# A fitted model's guesses for real and hypothetical materials (not calculations)

Crystal, Symmetry, Method, Poisson's ratio ν
Be4CdPo4Te, I-4, ML-r2SCAN+rVV10, 0.26
Sc4Nb2V7O22, No. 12, ML-r2SCAN+U, 0.31
V8Ni, I4/mmm, ML-DFT-r2SCAN, 0.37
Y10Mg4CuIr3, Cm, ML-DFT-r2SCAN, 0.32
La5Fe3P10Ru5Rh2, No. 63, ML-DFT-r2SCAN, 0.27
YMnCo4, No. 119, ML-DFT-r2SCAN, 0.36
La2SrMg9, No. 166, ML-DFT-r2SCAN, 0.27
ZrMn3Ge2, No. 194, ML-DFT-r2SCAN, 0.27
ordered Sr0.5Ca0.5ZnSi, No. 164, ML-DFT-r2SCAN, 0.19
Cu2BeSiTe3Se, No. 8, ML-r2SCAN+rVV10, 0.28
LiTaS3, No. 63, ML-DFT-r2SCAN, 0.27
Pr3Pt4In4, No. 71, ML-DFT-r2SCAN, 0.38